Estimates, from a fitted model

# ML-estimated volume per atom [Å³]; ML-estimated bulk modulus [GPa]
Cs$_{2}$NaFe$_{0.9}$Cr$_{0.1}$C$_{6}$N$_{6}$: 19.61 24
BeSnF$_{6}$: 12.59 18
Ga$_{2}$Ge$_{2}$PbO$_{8}$ (space group P2$_{1}$/c, no. 14): 14.38 68
KC$_{4}$S$_{4}$N$_{2}$H$_{2}$F$_{4}$ (space group P2$_{1}$/c, no. 14): 15.55 10
AlGdBaO$_{4}$: 14.58 110
DyAsRu$_{2}$C: 15.06 170
Ca$_{2}$SiF$_{2}$O$_{3}$: 12.59 90
Ca2Co12Sb7 (space group P-6): 15.94 120
CoSr$_{3}$Si$_{4}$H$_{7}$IO$_{4}$: 15.27 40
TmOF: 12.67 140
RhInCa: 21.8 78
Cd3H8C4Se2N6O10: 11.56 26
Cs2SeBr6: 34.1 14
RbS$_{8}$Rh$_{5}$: 17.56 100
BiFeCa$_{2}$O$_{6}$: 12.30 150
CaH$_{2}$SeO$_{5}$: 11.47 54